Properties predicted by machine learning (not simulated directly)

Calculations on the (031) face of LiCrO₂ (lithium chromite) in #62 with ML-r2SCAN+rVV10 yield a specific surface energy of 1.74 J/m2.

Calculations on AuPt₄Cs₇Se₆₄ in #26 with ML-r2SCAN+rVV10 yield a B_0 of 18.2 GPa.

With ML-DFT-r2SCAN, we obtain for a single Ge ↔ Rh site swap in RhY₂Ge in #11 (charge: 0) a close anti-site pair energy of 0.97 eV.

With ML-r2SCAN on a learned potential's paths, we obtain for migration of the Pt vacancy in Pt₂YO in #164 (path: the easiest) a migration barrier E_m of 1.13 eV.

With ML-DFT-r2SCAN, we obtain for amorphous SiO2/HfO2 with an oxide layer of 75% Zr and 25% Nd (remark: a learned potential made the glass; this method failed a lab check; the HfO2 is largely crystalline) a shift in threshold voltage of -0.225 V.

With ML-r2SCAN+rVV10, we obtain for C₅H₅CuN₃O₆ in #15 an estimated band gap E_g of 1.66 eV.

With ML-r2SCAN+U+rVV10, we obtain for Mo₂ZnO₇ in #2 an estimated band gap E_g of 2.96 eV.

Calculations on the (0001) surface of Ca2Fe5Au3B2 in P6mm with an ML model of the study of adsorption in HSE06+D4 (starting from r2SCAN's structures) yield a H* adsorption energy ΔE_ads (hybrid DFT, HSE06+D4) of -0.84 eV.

Calculations on La2Al3InSn2 in Pm with ML-DFT-r2SCAN yield a ħω_p of 3.47 eV.

With ML-DFT-r2SCAN, we obtain for La₃Ti₈₂Y₁₁Zr₄ metallic glass (remark: a learned potential made the glass; the modulus is about 15% above a fully relaxed glass's) a Young's modulus of 68 GPa.

Calculations on a-Ti₀.₄₁Zr₀.₃₈La₀.₁₄Sc₀.₀₇O₁.₈₉₅ with ML-DFT-r2SCAN (remark: a learned potential made the glass) yield a static dielectric constant of 25.5.

Calculations on hexagonal MoP(10-11) on top of cubic GeTe(110) with ML-r2SCAN+rVV10 with HSE06 band edges (remark: this method failed a lab check) yield an n-type barrier height of 0.33 eV.

With ML-DFT-HSE06, we obtain for C on H's site in C8H10N4 in P21/c (remark: further charges may be stable) a donor level (+/0) above E_v of 1.69 eV.

Calculations on SnZrBa₂O₆ in #225 with ML-DFT-r2SCAN (remark: without LO-TO splitting) yield a highest optical phonon frequency at Γ of 779 1/cm.

Calculations on Ag₆Cd₂BeGe₃S₁₂ in #136 (temperature: 300) with ML-DFT-r2SCAN yield a Tr(κ_L)/3 of the isotopically pure material at 300 K (BTE, r2SCAN functional) of 0.46 W/(m·K).

Calculations on tetragonal MnGa(001) on top of orthorhombic AlGaN₂(010) [wurtzite (10-10)] with ML-r2SCAN+rVV10 with HSE06 band edges (remark: this method failed a lab check) yield an n-type barrier height of 2.00 eV.

Calculations on CaBeI4 in Pnma with ML-r2SCAN+rVV10 yield a B_0 of 14.1 GPa.

With ML-DFT-HSE06, we obtain for a-SiYOxNy (Si:Y = 67:33, O:N = 68:32) (remark: a learned potential made the glass) an estimated gap with tail states of 4.54 eV.

Calculations on a-SiWOxNy (Si:W = 77:23, O:N = 44:56) with ML-DFT-r2SCAN (remark: a learned potential made the glass) yield a static dielectric constant of 8.7.

Calculations on monolayer TiS3 on Ti3C2Cl2 with ML-r2SCAN+rVV10 yield a work of adhesion W_adh for rigid separation of 0.28 J/m2.

Calculations on NaYP₂O₇ (sodium yttrium diphosphate) in #14 with ML-DFT-r2SCAN yield a m_h of 8.0 m_0.

With ML-DFT-PBEsol, we obtain for the (111) face of SnTe₃ in #129 a specific surface energy of 0.22 J/m2.

With ML-r2SCAN+rVV10 with HSE06 band edges, we obtain for Sr(001) deposited on LaScO₃(010) an n-type barrier height of 1.62 eV.

Calculations on the cubic ZrCoBi(110)/cubic BAs(110) interface with ML-r2SCAN+rVV10 with HSE06 band edges yield a valence band step from BAs to ZrCoBi of -0.35 eV.